To the reader: each result here is what a machine-learned model estimates the named functional would give, not a calculation or measurement. Some random noise has been added.

System: a defect pair of S at the Ge position and Hf at the Ge position in zinc-blende SiGe (F4̄3m, #216, alloy with ordered site occupancy); functional: surrogate HSE06 hybrid DFT; pairing energy (positive if bound) for neutral pair from neutral constituents: 0.88 eV.
With exchange and correlation described by surrogate r2SCAN+rVV10, the interfacial work of separation (both surfaces relaxed, impurity retained by the one that binds it more strongly) for an interface holding 5.4 atoms of H per square nanometre between Cu(111) and B-terminated TaB2(0001) (remark: this method has passed no lab check, and failed one on pairs that react) is about 1.9 J m-2.
For the relaxed work of separation (cost per unit area of detaching the film, with the impurity on the more favourable face) for W(110) in contact with MgO(001) across an interface containing 11.4 atoms/nm² of N (remark: this method failed a lab check: a work of adhesion's change between two substrates), the surrogate r2SCAN+rVV10 value is about 0.8 J m-2.
The surrogate HSE06 hybrid DFT value of the association energy (isolated defects minus complex) for neutral defects for a carbon-on-oxygen substitution complexed with a titanium-on-gallium substitution in monoclinic gallium oxide is 0.68 eV.
Turning to MoB(112) covered first with Al at a coverage of 0.58 ML and then with RuAl(110) (remark: this method has passed no lab check, and failed one on pairs that react), the surrogate r2SCAN+rVV10 relaxed work of adhesion amounts to about 3.22 J m-2.
Note on a pair made of a H substitutional on O and a Ta interstitial in B4 ZnO: complex binding energy (positive means attraction) for neutral defects with surrogate HSE06 hybrid DFT is about 0.82 eV.
